Learned estimates of DFT results:

y-Y2Si2O7, vanadium dopant on an yttrium site, under the most favorable growth conditions for the defect
functional: ML-r2SCAN with HSE06 band edges
remark: further charges may be stable
defect formation energy E^f for a mid-gap Fermi level: 1.21 eV

MgTi2Se5 (Cmcm), tungsten dopant on a titanium site (WTi), under the most favorable growth conditions for the defect
functional: ML-r2SCAN with HSE06 band edges
remark: further charges may be stable
defect formation energy E^f for a mid-gap Fermi level: 0.69 eV

CdSnSbP (Cc), indium dopant on a cadmium site (InCd), under the most favorable growth conditions for the defect
functional: ML-r2SCAN+rVV10 with HSE06 band edges
remark: further charges may be stable
defect formation energy E^f for a mid-gap Fermi level: 0.19 eV

BaCa2WN4 (Ama2), lithium dopant on a calcium site (LiCa)
functional: an ML model of the study of a defect (r2SCAN, against HSE06's band edges, with one trapped carrier's self-interaction removed)
remark: further charges may be stable
defect formation energy E_f (E_F at midgap, most favorable chemical potentials): 0.95 eV

Mg3BeZn4Se6S2 (P2/m), selenium-on-zinc antisite defect (SeZn), under the most favorable growth conditions for the defect
functional: ML-r2SCAN with HSE06 band edges
remark: further charges may be stable
defect formation energy E^f for a mid-gap Fermi level: 1.68 eV

BaGa4O7 (P63/m), Ga vacancy, in the growth that favours it most
functional: ML-r2SCAN with HSE06 band edges
remark: further charges may be stable
defect formation energy E^f for a mid-gap Fermi level: 4.53 eV

Ba4SrZr5O15 (P-1), niobium interstitial (Nb_i)
functional: an ML model of the study of a defect (r2SCAN, against HSE06's band edges, with one trapped carrier's self-interaction removed)
remark: further charges may be stable
defect formation energy E_f (E_F at midgap, most favorable chemical potentials): -0.52 eV

ZnPtF6 (R-3), Na on Zn's site, in the growth that favours it most
functional: ML-r2SCAN with HSE06 band edges
remark: further charges may be stable
defect formation energy E^f for a mid-gap Fermi level: -0.08 eV

Mg3Te2Se (Cc), magnesium-site vacancy (VMg), under the most favorable growth conditions for the defect
functional: ML-r2SCAN+rVV10 with HSE06 band edges
remark: further charges may be stable
defect formation energy E^f for a mid-gap Fermi level: 1.66 eV

Zn3(PO4)2 (P21/c), phosphorus-on-zinc antisite defect (PZn), under the most favorable growth conditions for the defect
functional: ML-r2SCAN with HSE06 band edges
remark: further charges may be stable
defect formation energy E^f for a mid-gap Fermi level: 1.48 eV

Ba2YNbO6 (P-1), barium-on-yttrium antisite defect (BaY), under the most favorable growth conditions for the defect
functional: ML-r2SCAN with HSE06 band edges
remark: further charges may be stable
defect formation energy E^f for a mid-gap Fermi level: 1.48 eV

ZnInGaO4 (R3m), silicon dopant on a zinc site (SiZn), under the most favorable growth conditions for the defect
functional: ML-r2SCAN with HSE06 band edges
remark: further charges may be stable
defect formation energy E^f for a mid-gap Fermi level: -1.51 eV

Lu10MgAl2S19 (P63/mmc), calcium dopant on a lutetium site (CaLu), under the most favorable growth conditions for the defect
functional: ML-r2SCAN with HSE06 band edges
remark: further charges may be stable
defect formation energy E^f for a mid-gap Fermi level: 0.45 eV

half-Heusler TmPtSb, selenium dopant on an antimony site (SeSb), under the most favorable growth conditions for the defect
functional: ML-r2SCAN with HSE06 band edges
remark: further charges may be stable
defect formation energy E^f for a mid-gap Fermi level: 1.76 eV

Lu6Ge4O17 (P2/c), N on O's site, in the growth that favours it most
functional: ML-r2SCAN with HSE06 band edges
remark: further charges may be stable
defect formation energy E^f for a mid-gap Fermi level: 2.69 eV

Zn3MoO6 (P-421m), hydrogen interstitial (H_i), under the most favorable growth conditions for the defect
functional: ML-r2SCAN with HSE06 band edges
remark: further charges may be stable
defect formation energy E^f for a mid-gap Fermi level: -0.40 eV

In2GeO4F2 (Pnma), magnesium dopant on an indium site (MgIn), under the most favorable growth conditions for the defect
functional: ML-r2SCAN with HSE06 band edges
remark: further charges may be stable
defect formation energy E^f for a mid-gap Fermi level: 1.39 eV

orthorhombic La2TiO5, niobium dopant on a titanium site (NbTi), under the most favorable growth conditions for the defect
functional: ML-r2SCAN with HSE06 band edges
remark: further charges may be stable
defect formation energy E^f for a mid-gap Fermi level: -0.49 eV

Bi6SeO12 (R-3), tin dopant on a bismuth site (SnBi)
functional: an ML model of the study of a defect (r2SCAN, against HSE06's band edges)
remark: further charges may be stable
defect formation energy E_f (E_F at midgap, most favorable chemical potentials): 1.34 eV

Ca3In2Si3O12 (Ia-3d), lanthanum dopant on a calcium site (LaCa), under the most favorable growth conditions for the defect
functional: ML-r2SCAN with HSE06 band edges
remark: further charges may be stable
defect formation energy E^f for a mid-gap Fermi level: -0.44 eV

Cu2HgCrS4 (Pmn21), copper-on-chromium antisite defect (CuCr), under the most favorable growth conditions for the defect
functional: ML-r2SCAN with HSE06 band edges
remark: further charges may be stable
defect formation energy E^f for a mid-gap Fermi level: 1.01 eV

RuSbTe (P21/c), fluorine dopant on a tellurium site (FTe), under the most favorable growth conditions for the defect
functional: ML-r2SCAN with HSE06 band edges
remark: further charges may be stable
defect formation energy E^f for a mid-gap Fermi level: 2.43 eV

Bi3CoO6 (R-3), lutetium dopant on a bismuth site (LuBi), under the most favorable growth conditions for the defect
functional: ML-r2SCAN with HSE06 band edges
remark: further charges may be stable
defect formation energy E^f for a mid-gap Fermi level: 0.51 eV

Zn3BeS4 (I-42m), nitrogen dopant on a sulfur site (NS), under the most favorable growth conditions for the defect
functional: ML-r2SCAN with HSE06 band edges
remark: further charges may be stable
defect formation energy E^f for a mid-gap Fermi level: 1.69 eV

Sr7W4O19 (C2/m), As on W's site
functional: an ML model of the study of a defect (r2SCAN, against HSE06's band edges, with one trapped carrier's self-interaction removed)
remark: further charges may be stable
defect formation energy E_f (E_F at midgap, most favorable chemical potentials): 0.93 eV

HfPO3N (P41), platinum interstitial (Pt_i)
functional: an ML model of the study of a defect (r2SCAN, against HSE06's band edges, with one trapped carrier's self-interaction removed)
remark: further charges may be stable
defect formation energy E_f (E_F at midgap, most favorable chemical potentials): 6.81 eV

ThNBr (P4/nmm), selenium dopant on a nitrogen site (SeN), under the most favorable growth conditions for the defect
functional: ML-r2SCAN+rVV10 with HSE06 band edges
remark: further charges may be stable
defect formation energy E^f for a mid-gap Fermi level: 1.74 eV

Nb2Cr3Ag5S12 (P-43m), titanium dopant on a niobium site (TiNb)
functional: an ML model of the study of a defect (r2SCAN, against HSE06's band edges)
remark: further charges may be stable
defect formation energy E_f (E_F at midgap, most favorable chemical potentials): 0.04 eV

Ag2BaSiSe3S (Cm), S vacancy, in the growth that favours it most
functional: ML-r2SCAN with HSE06 band edges
remark: further charges may be stable
defect formation energy E^f for a mid-gap Fermi level: 1.39 eV

Sn3O3N2 (Cmc21), gallium dopant on a tin site (GaSn)
functional: an ML model of the study of a defect (r2SCAN, against HSE06's band edges)
remark: further charges may be stable
defect formation energy E_f (E_F at midgap, most favorable chemical potentials): 2.18 eV

bytízite (Cu3SbSe3), selenium interstitial (Se_i), under the most favorable growth conditions for the defect
functional: ML-r2SCAN with HSE06 band edges
remark: further charges may be stable
defect formation energy E^f for a mid-gap Fermi level: 1.80 eV

Be3Ga14Se2S21 (Cm), sulfur-site vacancy (VS), under the most favorable growth conditions for the defect
functional: ML-r2SCAN+rVV10 with HSE06 band edges
remark: further charges may be stable
defect formation energy E^f for a mid-gap Fermi level: 1.11 eV